At the ML-r2SCAN meta-GGA level, the (100) CdY<sub>4</sub>Hf(AsO<sub>4</sub>)<sub>6</sub> surface (#44) shows a valence band maximum below the vacuum level of 7.46 eV.
According to ML-r2SCAN+rVV10, the (11-20) Cd<sub>2</sub>MnTe<sub>3</sub> surface (#156) has a valence band maximum below the vacuum level of 5.56 eV.
According to ML-r2SCAN meta-GGA, the (512) BaTiSiGeO<sub>7</sub> surface (#12) has a valence band maximum below the vacuum level of 6.62 eV.
At the ML-r2SCAN meta-GGA level, the (11-1) BiIn<sub>2</sub>AsS<sub>6</sub> surface (#8) shows a valence band maximum below the vacuum level of 5.89 eV.